Machine-learning estimates, not calculations

{"compound": "diamond cubic Si", "space_group": "Fd-3m", "system": "interstitial O next to interstitial vanadium (V, which isn't a vacancy)", "method": "ML-HSE06 hybrid DFT", "pairing energy (n-type limit, EF = Ec, energy cost of separating the pair) [eV]": 0.66}
{"compound": "monoclinic HfO2", "space_group": "P21/c", "system": "Li on Hf's site next to interstitial O", "method": "estimated HSE06 hybrid DFT", "pairing energy (neutral pair from neutral constituents, energy cost of separating the pair) [eV]": 1.75}
{"compound": "zinc telluride", "space_group": "#216", "system": "H hopping between interstitial positions, zinc-blende, -1 charge state", "method": "ML-r2SCAN meta-GGA", "migration barrier [eV]": 0.85}
{"compound": "SiC", "space_group": "F-43m", "system": "Zr migration by the vacancy mechanism, 3C, on C's site, paired with a vacancy of C, charge 0", "method": "surrogate HSE06 hybrid DFT", "migration barrier [eV]": 5.61}
{"compound": "α-Al2O3", "space_group": "R-3c", "system": "Li on Al's site next to interstitial O", "method": "surrogate HSE06 hybrid DFT", "remark": "shallow levels aren't counted", "ε(+/0) − Ev [eV]": 0.92}
{"compound": "zirconium oxide", "space_group": "#137", "system": "S hopping between interstitial positions, tetragonal, +2 charge state", "method": "surrogate HSE06 hybrid DFT", "migration barrier [eV]": 1.31}
{"compound": "alpha-quartz SiO2", "space_group": "P3221", "system": "Nb on Si's site next to interstitial Cu", "method": "ML-estimated HSE06 hybrid DFT", "remark": "shallow levels aren't counted", "ε(2+/+) − Ev [eV]": 3.23}
{"compound": "wurtzite GaN", "space_group": "P63mc", "system": "S on N's site next to interstitial vanadium (V, which isn't a vacancy)", "method": "ML-predicted HSE06 hybrid DFT", "pairing energy ((S_N–vanadium_i)⁴⁺ from S_N⁺ + vanadium_i³⁺, energy cost of separating the pair) [eV]": -1.6}
{"compound": "rutile SnO2", "space_group": "P42/mnm", "system": "Ta on Sn's site next to Zr on Sn's site", "method": "surrogate HSE06 hybrid DFT", "pairing energy (neutral pair from neutral constituents, energy cost of separating the pair) [eV]": 0.16}
{"compound": "beta-gallia", "space_group": "#12", "system": "Ge_Ga–C_i", "method": "surrogate HSE06 hybrid DFT", "pairing energy ((Ge_Ga–C_i)⁻ from Ge_Ga⁺ + C_i⁰ + 2 e⁻, energy cost of separating the pair) [eV]": 0.18}
{"compound": "zircon-type ZrSiO4", "system": "As_O–N_i", "method": "estimated HSE06 hybrid DFT", "pairing energy ((As_O–N_i)⁰ from As_O⁰ + N_i⁰, energy cost of separating the pair) [eV]": 1.91}
{"compound": "zinc-blende SiGe", "space_group": "F-43m", "system": "interstitial Co next to interstitial Ni, an ordered alloy", "method": "ML-predicted HSE06 hybrid DFT", "remark": "shallow levels aren't counted", "ε(+/0) − Ev [eV]": 0.95}
{"compound": "2H-molybdenum(IV) sulfide", "system": "In_Mo–H_i", "method": "ML-HSE06 hybrid DFT", "pairing energy ((In_Mo–H_i)⁻ from In_Mo²⁻ + H_i⁺, energy cost of separating the pair) [eV]": 1.16}
{"compound": "HfZrO4", "space_group": "Pc", "system": "Al on Hf's site next to a vacancy of Hf, an ordered alloy", "method": "ML-HSE06 hybrid DFT", "remark": "shallow levels aren't counted", "ε(−/3−) − Ev [eV]": 1.88}
{"compound": "rhombohedral lanthanum aluminum oxide", "system": "Ge_Al–K_Al", "method": "ML-HSE06 hybrid DFT", "pairing energy ((Ge_Al–K_Al)²⁺ from Ge_Al⁺ + K_Al⁺, energy cost of separating the pair) [eV]": 0.14}